Q: What does ML-r2SCAN give for BaSr₃Zr₄O₁₂ (Pm)?
A: The CB1–CB2 separation is 0.03 eV.

Task: estimate the ML-r2SCAN+rVV10 result for La₂Y₃Se₄ (P3̄m1) (remark: probably metallic, and in good metals electrons carry most of the heat).
Answer: minimum lattice thermal conductivity 0.581 W/(m K)

Task: estimate the ML-r2SCAN+rVV10 result for CsCl-type ThTe(110) grown on tetragonal InGaAs₂(100) [zincblende (110)].
Answer: interface dipole -1.83 eV

Q: What does ML-r2SCAN give for La₃CdZn₄ (R3̄m)?
A: The elastic stiffness C11 is 87 GPa.

Q: What does ML-rev-vdW-DF2 give for Na₂Zn₂Se₃ (Cc)?
A: The mass density is 4.19 g/cc.

Task: estimate the ML-r2SCAN+rVV10 shifted to the HSE06 gap result for K9NaTl4Zn3Cl20 (P321).
Answer: zero-frequency electronic birefringence Δn(0) 0.0103

Task: estimate the ML-r2SCAN+rVV10 and r2SCAN result for NaCd6Al5As4S8 (R3m).
Answer: averaged LO-phonon energy E_LO 34.4 meV

Task: estimate the ML-r2SCAN shifted to the HSE06 gap result for FrHS₂O₆F₂ (C2/c).
Answer: Abbe no. 87

Task: estimate the ML-r2SCAN result for Gd(SeO₃)F (Pnma) (at 300 kelvin).
Answer: median group velocity of heat-carrying phonons 2.26 km/s

Q: What does ML-r2SCAN+rVV10 shifted to the HSE06 gap give for RbAgICl (Cmcm)?
A: The refractive index n in the crystallographic c direction at λ = 589 nm is 1.97.

Task: estimate the ML-HSE06 result for the point defect Laᵢ in La₄Ti₂Ge₂S₇O₇ (C222₁) (remark: further charges may be stable).
Answer: donor ionization energy (+/0) 0.33 eV

Q: What does ML-r2SCAN give for KNiF₅ (P2₁/c)?
A: The energy of cohesion is 3.57 eV per atom.

Q: What does ML-r2SCAN give for Al₅Ge₉C₃N₂₁ (Fdd2)?
A: The phonon contribution to the Helmholtz free energy (T = 1000 K) is -122 meV/atom.

Q: What does ML-r2SCAN give for Nb₂MnMo (Fm3̄m)?
A: The atomization energy per atom with SOC is 5.41 eV per atom.

Q: What does ML-r2SCAN give for YAg₂Zn₉ (R3̄m)?
A: The Fermi-surface rms average of v_F is 6.15 ×10⁵ m/s.

Task: estimate the ML-r2SCAN, against HSE06's band edges result for the point defect B(C) in diamond (C).
Answer: distance of the deepest charge transition level from the closer band edge 0.71 eV

Q: What does ML-r2SCAN give for Ni₂CrTe₄ (P1̄)?
A: The resistivity scaling figure of merit ρλ for the best axis is 22.6 ×10⁻¹⁶ Ω m².

Q: What does ML-PBEsol give for Pt3Bi2S (Cmcm)?
A: The net magnetization is 0.000 μ_B/atom.

Q: What does ML-r2SCAN give for Na₅Li₅Y₂W₈O₃₂ (I4₁/a)?
A: The elastic stiffness C13 is 41 GPa.

Q: What does ML-r2SCAN give for Sr₈Li₅Y₈N₃ (C2/m)?
A: The reflectance at 650 nm is 54.2 %.

Task: estimate the ML-HSE06 + spin-orbit coupling result for the GaAs₁₋ₓSbₓ (x = 0.375)/InAs₁₋ₓPₓ (x = 0.625) heterojunction grown on InP(001).
Answer: predicted band gap E_g of the second layer 0.95 eV

Task: estimate the ML-r2SCAN+U result for CuTaTeSe₆ (P3̄1c).
Answer: reflectivity at the dip wavelength 31.6 %

Q: What does ML-r2SCAN give for Ba3Pt17AuP6 (C2/m)?
A: The ρ·λ is 26.7 ×10⁻¹⁶ Ω m².

Task: estimate the ML-r2SCAN shifted to the HSE06 gap result for Ag2SbAsS4 (Cm).
Answer: predicted E_onset − E_g 0.271 eV

Task: estimate the ML-r2SCAN+rVV10 result for Ni₂PtSe₆ (C2/m).
Answer: net magnetization 0.000 μ_B/atom

Task: estimate the ML-r2SCAN+rVV10 shifted to the HSE06 gap result for Ti(SeO₃)₂ (P3̄m1).
Answer: direct absorption onset at α = 10 μm⁻¹ 4.31 eV

Task: estimate the ML-r2SCAN with HSE06 band edges result for the point defect F(O) in AuAsO₄ (C2/c) (remark: further charges may be stable).
Answer: charge-state transition level (0/-) under the CBM 0.95 eV

Q: What does ML-r2SCAN+rVV10 give for Rb₈HfHBr₂F₉ (Cc)?
A: The density of states effective mass for electrons is 0.74 m_0.

Q: What does ML-r2SCAN give for SiNi (Pm-3m)?
A: The largest phonon band gap is 21 cm-1.

Task: estimate the ML-r2SCAN result for CePdAsH (P-3m1).
Answer: spin polarization of the current -3 %

Q: What does ML-r2SCAN give for Sc3NiGe3 (C2/m)?
A: The B/G ratio is 1.62.

Task: estimate the ML-r2SCAN with HSE06 band edges result for Si(001) covered by CoGa₃ (remark: this method failed a lab check).
Answer: p-type barrier height 0.59 eV